# Approximate values from a learned model for real and hypothetical materials (not first-principles results)

Q: What does ML-r²SCAN+rVV10 with HSE06 band edges give for P-3c1 Mg4Nb2O9(0001) on R-3m BaTiF6(11-20)?
A: The Ec(Mg₄Nb₂O₉) - Ec(BaTiF₆) is 2.16 eV.